Compound & Functional & Remark & ΔEc (second layer relative to the first layer) [eV] \\
\hline
junction between InP and InSb0.1875As0.8125 on InP(001) & ML-HSE06 + spin-orbit coupling & this method failed a lab check & -0.43 \\
junction between In0.0625Ga0.9375As0.125P0.875 and AlP0.4375As0.5625 on InP(001) & ML-HSE06 + spin-orbit coupling & this method failed a lab check & 0.00 \\
InAs/In0.125Al0.875As on GaSb(001) & ML-HSE06 + spin-orbit coupling & this method failed a lab check & 0.89 \\
junction between In0.25Ga0.75As0.0625P0.9375 and In0.875Ga0.125As0.5625Sb0.4375 on In0.3125Ga0.6875Sb(110) & ML-HSE06 + spin-orbit coupling & this method failed a lab check & 0.21 \\
GaAs0.5Sb0.5/Zn0.4375Cd0.5625Se on InP(001) & ML-HSE06 + spin-orbit coupling & this method failed a lab check & -0.30 \\
junction between Ge and Cd0.875Mg0.125S0.8125Te0.1875 on GaAs(110) & ML-HSE06 + spin-orbit coupling & this method failed a lab check & -0.30 \\
junction between GaP and GaAs on GaP(001) & ML-HSE06 + spin-orbit coupling & this method failed a lab check & -0.07 \\
junction between InSb0.9375P0.0625 and Ga0.4375In0.5625Sb on CdS0.0625Te0.9375(001) & ML-HSE06 + spin-orbit coupling & this method failed a lab check & 0.03 \\
junction between Ga0.75In0.25Sb and In0.0625Al0.1875Ga0.75As0.375P0.0625Sb0.5625 on GaSb(110) & ML-HSE06 + spin-orbit coupling & this method failed a lab check & -0.33 \\
junction between GaAs and In0.3125Al0.5625Ga0.125P on Al0.4375Ga0.5625As(001) & ML-HSE06 + spin-orbit coupling & this method failed a lab check & 0.04 \\
junction between InP0.0625As0.9375 and AlSb on InAs0.3125P0.6875(110) & ML-HSE06 + spin-orbit coupling & this method failed a lab check & 0.95 \\
junction between Al0.625In0.375N and In0.0625Al0.75Ga0.1875N on GaN(0001) & ML-HSE06 + spin-orbit coupling & this method failed a lab check & 1.13 \\
junction between Ga0.4375Al0.5625Sb and Ga0.5In0.5Sb on GaSb(110) & ML-HSE06 + spin-orbit coupling & this method failed a lab check & -0.44 \\
junction between In0.625Ga0.375As0.6875P0.3125 and Ga0.25In0.75As on GaAs0.75Sb0.25(110) & ML-HSE06 + spin-orbit coupling & this method failed a lab check & -0.19 \\
junction between In0.125Al0.875As0.5P0.5 and Ga0.9375Al0.0625As on GaAs(110) & ML-HSE06 + spin-orbit coupling & this method failed a lab check & 0.00 \\
junction between In0.1875Al0.125Ga0.6875As and GaP on GaAs(110) & ML-HSE06 + spin-orbit coupling & this method failed a lab check & 0.15 \\